Calculated results with some random noise added

compound	space group	system	method	remark	result
monoclinic HfO2	P21/c	first-neighbour pair formed by Sc occupying one Hf site and the Sc-on-Hf substitution	approximate HSE06	-	binding energy (positive if they attract) (Fermi level at the conduction band's bottom) -0.34 eV
cubic GaAs	-	As_Ga-B_Ga pair	approximate HSE06	-	binding energy of the complex formed via As_Ga(0) + B_Ga(0) → As_Ga–B_Ga(0) -0.26 eV
Hf0.5Zr0.5O2 in hafnia's polar orthorhombic form, with Hf and Zr in alternate (001) planes	-	substitutional Si on the Hf site paired with the Al_Hf substitutional defect at nearest-neighbour distance	approximate HSE06	-	complex binding energy for total charge -1 1.29 eV
β-Si3N4	-	nearest-neighbour configuration of substitutional B on the Si site and C on the Si sublattice	approximate HSE06	-	reaction energy gain for B_Si(0) + C_Si(+1) → B_Si–C_Si(+1) 0.58 eV
zinc-blende GaSb	F-43m	H_i defect immediately neighbouring Zn substituting for Ga	approximate HSE06	-	neutral-state association energy 1.13 eV
α-quartz SiO2	-	Zr_Si substitutional defect and the Cu_i defect side by side	approximate HSE06	-	stabilization energy of the pair in Zr_Si(0) + Cu_i(+2) → Zr_Si–Cu_i(+2) 1.02 eV
bixbyite Sc2O3	-	F in place of one O atom paired with substitutional N on the O sublattice	approximate HSE06	-	binding energy (positive if they attract) (between neutral defects) 3.6 eV
diamond	-	nearest-neighbour pair of Ge at a site normally held by C and the Si-on-C substitution	approximate HSE06	-	binding energy at E_F = mid-gap -2.83 eV
fluorite CaF2	-	substitutional O on the F site and H at an interstitial site on neighbouring sites	approximate HSE06	-	pair binding energy at total charge +1 0.38 eV
sapphire (Al2O3)	-	Mg occupying one Al site paired with the Hf_Al substitutional defect at nearest-neighbour distance	approximate HSE06	-	binding energy (positive if they attract) (Hf_Al(0) + Mg_Al(-1) → Hf_Al–Mg_Al(-1)) -0.17 eV
wurtzite GaN	-	F interstitial and a single Zn atom replacing Ga on neighbouring sites	approximate HSE06	Zn_Ga–F_i can rearrange into a lower defect; F_i can rearrange into a lower defect	binding energy in the neutral charge state 1.59 eV
bixbyite In2O3	Ia-3	Ti on the In sublattice and H at an interstitial site side by side	approximate HSE06	-	binding energy for all-neutral constituents 0 eV